A machine-learned model estimated all of the following values to approximate the stated functional; they are not calculations or measurements. Some random noise has been added.

[ML-predicted r2SCAN] The interfacial dopant segregation energy for In on a host lattice site at the interface that Ge(001) forms with amorphous Lu2O3 (remark: an idealized interface; a learned potential made the glass) is about -0.56 eV.
The ML-predicted r2SCAN value of the minimum segregation energy (interface minus semiconductor interior, at the most favourable site) for Sb at a site normally held by Ge at the junction of Cr and Ge(001) (remark: an idealized interface) is -1.39 eV.
For the interfacial segregation energy of the In_Si substitutional defect at the interface that Si(001) forms with amorphous Ga2O3 (remark: an idealized interface; a learned potential made the glass), ML-predicted r2SCAN yields 0.3 eV.
We report the ML-predicted r2SCAN solute segregation energy (energy with the dopant at its preferred interface site less that with it in the semiconductor) for the ErSi (CrB type)/SiGe(001) interface with N substituting for Si (remark: an idealized interface) as about -4.4 eV.
Density functional theory with ML-predicted r2SCAN puts the interfacial segregation energy (energy at the preferred interface site, taking the semiconductor interior as zero) for the Pt2Ge/Si(111) interface with Zn occupying one Si site (remark: an idealized interface) at -1.61 eV.
If ML-predicted r2SCAN is used for Se on the Ge sublattice at the plane of contact between MnSi and Ge(001) (remark: an idealized interface), the resulting interface segregation energy (lowest-energy interface site minus semiconductor bulk site) is about -2.03 eV.
If you need the segregation energy per atom (most stable interface position minus a position inside the semiconductor) for the Sb/Si(110) heterointerface hosting the S-on-Si substitution (remark: an idealized interface), ML-predicted r2SCAN gives about -1.51 eV.
Here the segregation energy per dopant atom for W at an interstitial site at the Ni3Si (Cu3Au type)/Ge(111) interface (remark: an idealized interface) is given by ML-predicted r2SCAN as about -2.74 eV.
The predicted dopant segregation energy for an extra O atom between lattice sites at the interface between YCu2 and Si(111) (remark: an idealized interface), using ML-predicted r2SCAN, is -1.20 eV.
The ML-predicted r2SCAN prediction for the minimum segregation energy (interface minus semiconductor interior, at the most favourable site) of an extra vanadium atom between lattice sites at the boundary between Ge(110) and a film of Er3Si5 (AlB2 type with ordered vacancies) (remark: an idealized interface) is -3.12 eV.
According to ML-predicted r2SCAN, the interface segregation energy (referenced to the dopant inside the semiconductor, negative if the best interface site attracts it) for the Zn-on-Si substitution at the buried interface of Mo2C (ζ-Fe2N type)-covered SiGe(001) (remark: an idealized interface) equals -1.5 eV.
The predicted interface segregation energy (lowest-energy interface site minus semiconductor bulk site) for substitutional Te on the Ge site at the Ti/Ge(001) interface (remark: an idealized interface), using ML-predicted r2SCAN, is -2.5 eV.
The ML-predicted r2SCAN number for the minimum segregation energy (interface minus semiconductor interior, at the most favourable site) of Zn occupying one Si site at the interface of PtTe2 (relaxed from COD 1537197) on Si(110) (remark: an idealized interface) is -1.9 eV.
Estimated segregation energy (final minus initial energy as the dopant leaves the semiconductor interior for the best interface site) for Zr at an interstitial site at the boundary between Si(001) and a film of ScGe (remark: an idealized interface) (ML-predicted r2SCAN): -3.0 eV.
Modelling one S atom in an interstitial position at the interface of Si(001) with an overlayer of amorphous Hf0.6Mg0.4O1.6 (remark: an idealized interface; a learned potential made the glass) with ML-predicted r2SCAN, one finds that the interfacial segregation energy (energy at the preferred interface site, taking the semiconductor interior as zero) is about -2.0 eV.
According to ML-predicted r2SCAN, the interfacial segregation energy for the amorphous La2O3/Si(001) heterointerface hosting interstitial Al (remark: an idealized interface; a learned potential made the glass) equals -2.7 eV.
In the case of the Zn interstitial at the buried interface of LaGe-covered Si(001) (remark: an idealized interface), the solute segregation energy (energy with the dopant at its preferred interface site less that with it in the semiconductor) from ML-predicted r2SCAN is -1.94 eV.
ML-predicted r2SCAN predicts the segregation energy (dopant energy at the best interface site minus that inside the semiconductor) for Au at an interstitial site where Yb meets Si(110) (remark: an idealized interface) to be about -3.91 eV.
